Formula  Space group  System  Method  Remark  Ionization potential [eV]
PdOF2(010)  Pca21  from the bulk band edges  ML-r²SCAN+rVV10  -  8.98
Hg2Se3(210)  Pnma  from the bulk band edges  ML-HSE06 hybrid DFT  -  5.58
CsK2Mg3H9(0001)  R-3m  from the bulk band edges  ML-HSE06 hybrid DFT  -  3.72
Sm3BeVS7(11-20)  P63  from the bulk band edges  ML-HSE06 hybrid DFT  4f levels left out  4.28
lanthanum copper oxysulfide (LaCuOS)  P4/nmm  (102) slab, from the bulk band edges  ML-HSE06 hybrid DFT  -  4.48
Nb4Rh5As5  P21  (110) surface, from the bulk band edges  ML-HSE06 hybrid DFT  -  4.77
CaLu2O4(100)  Pnma  from the bulk band edges  ML-r2SCAN meta-GGA  -  4.32
rubidium hexafluorotitanate(IV) (Rb2TiF6)  P63mc  (10-10) slab, from the bulk band edges  ML-r2SCAN meta-GGA  -  8.02
Hf2V2WO12(310)  Pbcn  from the bulk band edges  ML-r2SCAN meta-GGA  -  8.81
Sr4ON2(201)  C2/m  from the bulk band edges  ML-r2SCAN meta-GGA  -  2.13
NiSb2S6  C2/c  (11-1) surface, from the bulk band edges  ML-HSE06 hybrid DFT  -  6.12
Mg4BW3NO13(10-1)  P1  from the bulk band edges  ML-HSE06 hybrid DFT  -  8.21